# Neural-network predictions for materials that may not exist (not first-principles results)

| formula | symmetry | system | functional | E_surf [J m⁻²] |
|---|---|---|---|---|
| AsS2Si | P6_3mc | (11-20) surface | ML-r2SCAN+rVV10 | 0.5 |
| Cl2LuTe | R3m | (11-20) surface | ML-r2SCAN+rVV10 | 0.3 |